## Ba2ZnAl7 (P-4m2)
ML-r2SCAN meta-GGA results
elastic anisotropy (universal index): 0.16

## LaGe5 (Immm), (1 3 0)-oriented surface
ML-r2SCAN meta-GGA results
mean of the two principal surface stresses (tension positive): 0.6 N/m

## La2Ti4O11 (C2/c), (10-1) surface
ML-r2SCAN meta-GGA results
estimated band gap at the surface: 3.5 eV

## Sr4Mg2Zn3Ag3SbP2 (C2/m)
ML-r2SCAN meta-GGA results
minimum Drude plasma frequency over polarization directions: 1.1 eV

## As2Pt2AuBa3 (Cm)
ML-r2SCAN meta-GGA results
stiffness matrix element C12: 41 GPa

## LiFeTe2 (Pc)
ML-r2SCAN meta-GGA results
vibrational free energy F_vib at T = 100 K: 23 meV/atom

## Hf2Pt3Au (P4mm)
ML-r2SCAN meta-GGA results
abs. cross section per particle volume (small sphere in water, 700–1350 nm): 8.6 μm²/μm³

## Th3Ti2Mn12Zn3N4 (Pmmm)
ML-r2SCAN meta-GGA results
R at λ = 550 nm: 51 %

## InAlAs (In fraction 0.8125)/InGaSb (In fraction 0.1875) interface, strained to In0.875Al0.125As (001)
ML-HSE06 + spin-orbit coupling results
estimated band gap of the second layer: 0.46 eV

## U2BiGe (P-6m2)
ML-r2SCAN meta-GGA results
solar absorptance of an opaque sample: 52 %

## HfOSe (P213), temperature: 300 K
ML-r2SCAN meta-GGA results
frequency at which the normalised accumulated lattice thermal conductivity reaches 50%: 57 cm-1

## MoHo6Al (Cmmm)
ML-r2SCAN meta-GGA results
atomic volume: 27 Å^3/atom